Estimates, from a fitted model

For each compound: ML-estimated thermal conductivity λ [W/(m K)]; ML-estimated highest optical phonon frequency [cm^-1]; ML-estimated rigidity [GPa]
V2PtS6 13.0 400 29
Bi8Pb7S19 0.75 260 23
Gd0.99In0.01VO4 8.1 880 48
Cd4GeAs2P2 1.69 340 28
Ca2.88Co0.0018Fe0.0882Mg0.03Al2Si3O12 6.7 990 110
Hg1.06Te0.79Se0.21 0.85 160 15
Ho4CdFe 0.92 190 28
monoclinic PtSnSe4 (space group C2/m, No. 12) 4.70 240 24
Mg0.6Zn0.4AgAs 1.10 240 29
K(CrP3)4 5.2 500 59
LiBeBi 8.4 440 37
Ag0.97Rb0.03Br 0.67 97 9
O9PdSr2Yb4 2.28 660 61
Y0.98Sc0.02VO4 9.2 890 52
Ba0.4K0.6O2 1.36 1000 14
caesium magnesium fluoride 2.28 460 27